Output of a DFT surrogate for materials that may not exist (not first-principles results).

compound & symmetry & system & method & remark & result \\
\hline
amorphous Sb27Ga73 & - & - & ML-r2SCAN+rVV10 & a learned potential made the glass & elastic modulus (E) 58 GPa \\
MgCN2 & R-3m & - & ML-r2SCAN & - & effective hole mass 1.40 mₑ \\
barium metasilicate (001) [P2$_1$2$_1$2$_1$]/dihafnium silicide (001) [I4/mcm] interface & - & - & ML-r2SCAN+rVV10 & this method failed a lab check & work of separation per unit area 1.46 J/m2 \\
BaPt$_2$Si & Pmmn, orthorhombic & (101) slab & ML-RPBE & - & RPBE ΔE$_{ads}$(*N) 0.35 eV \\
Ca2Rh2Sb & C2/c & (11-1) surface & ML-r2SCAN & - & energy of carbon adsorption with the regularized-restored SCAN (r²SCAN) functional 2.03 eV \\
K6Na3GaSb4 & P63/mmc & Eu on Ga's site & ML-r2SCAN+rVV10 with HSE06 band edges & further charges may be stable & transition level ε(0/−) measured from the VBM 0.97 eV \\
YIn17Pd28 & I4/mmm & - & ML-r2SCAN & - & bulk modulus K 138 GPa \\
a-La$_{0.85}$Bi$_{0.15}$O$_{0.6}$N$_{0.6}$ & - & - & ML-r2SCAN+rVV10 & a learned potential made the glass & elastic modulus (E) 62 GPa \\
C$_{14}$H$_{18}$FeMo$_4$N$_{10}$O$_{13}$ & P-1, triclinic & - & ML-r2SCAN+rVV10 & - & conduction-band effective mass 7.6 mₑ \\
InO$_{64}$Sc$_{15}$Ta$_{16}$ & C2, monoclinic & - & ML-r2SCAN & - & conduction-band effective mass 3.6 mₑ \\
gold(111) [Fm-3m]/strontium selenide (100) [Fm-3m] interface, coincidence cell 2 & - & - & ML-r2SCAN+rVV10 with HSE06 band edges & this method failed a lab check & Φ$_{Bn}$ 1.43 eV \\
YSc2S3 & P-3m1 & - & ML-r2SCAN+rVV10 & - & shear elastic modulus 57 GPa \\
La2AgAu3 & Imm2 & - & ML-r2SCAN & - & shear elastic modulus 16.8 GPa \\
NbIr(101) [P4/mmm]/Cu$_2$CdGeTe$_4$(001) [I-42m] interface & - & - & ML-r2SCAN+rVV10 & this method failed a lab check & work of separation per unit area 2.08 J/m2 \\
Ca4GeSi & R-3m & - & ML-r2SCAN & - & formation energy per atom -0.60 eV atom⁻¹ \\
Ag$_2$RaS$_4$Si & I222, orthorhombic & Ra$_\text{i}$ & ML-r2SCAN+rVV10 with HSE06 band edges & further charges may be stable & transition level ε(+/0) measured from the VBM 1.58 eV \\